Machine-learning estimates, not calculations

[surrogate HSE06] α-quartz germanium oxide, Fe–Mg defect pair (Fe_Ge–Mg_Ge): association energy for (Fe_Ge-Mg_Ge)⁺ from Fe_Ge⁺ + Mg_Ge⁰ (> 0 is attractive) = 1.35 eV
[surrogate HSE06] elemental silicon, Te–Na defect pair (Te_Si–Na_i) (remark: shallow levels aren't counted): transition level ε(3+/2+) measured from the VBM = 0.23 eV
[surrogate HSE06] HfZrO4 (Pc), Y on Hf's site next to Zn on Hf's site, an ordered alloy: association energy for (Y_Hf-Zn_Hf)⁺ from Y_Hf⁰ + Zn_Hf⁺ (> 0 is attractive) = 0.88 eV
[estimated HSE06] beta-trisilicon tetranitride (#176), Ge–K defect pair (Ge_Si–K_i): association energy for (Ge_Si-K_i)³⁻ from Ge_Si²⁻ + K_i⁻ (> 0 is attractive) = 0.23 eV
[ML-estimated HSE06] magnesia, Sb–Be defect pair (Sb_Mg–Be_i): association energy for (Sb_Mg-Be_i)⁺ from Sb_Mg⁺ + Be_i⁰ (> 0 is attractive) = 1.72 eV
[ML-estimated HSE06] monoclinic zirconium oxide (#14), Si–Mn defect pair (Si_Zr–Mn_i): association energy for Fermi level in the middle of the gap (> 0 is attractive) = 1.27 eV
[ML-r2SCAN] boron monoarsenide (#216), migration of the Ti_B–Va_B pair, zinc-blende, neutral charge state: migration barrier = 4.07 eV
[estimated HSE06] zinc-blende ZnS, Ag–In defect pair (Ag_Zn–In_Zn) (remark: shallow levels aren't counted): transition level ε(+/0) measured from the VBM = 0.26 eV
[ML-predicted r2SCAN] nickel disilicide (#225), migration of the K_Si–Va_Si pair, fluorite-type: migration barrier = 1.93 eV
[ML-estimated HSE06] sinoite (disilicon dinitride oxide), Hf–H defect pair (Hf_Si–H_i): association energy for (Hf_Si-H_i)⁻ from Hf_Si⁰ + H_i⁻ (> 0 is attractive) = 0.94 eV
[ML-estimated HSE06] monoclinic hafnium dioxide (#14), Na–F defect pair (Na_Hf–F_i): association energy for (Na_Hf-F_i)²⁻ from Na_Hf⁻ + F_i⁻ (> 0 is attractive) = 1.63 eV
[ML-predicted HSE06] h-boron nitride (#194), Cl–Li defect pair (Cl_N–Li_i): association energy for (Cl_N-Li_i)⁻ from Cl_N⁰ + Li_i⁻ (> 0 is attractive) = 2.78 eV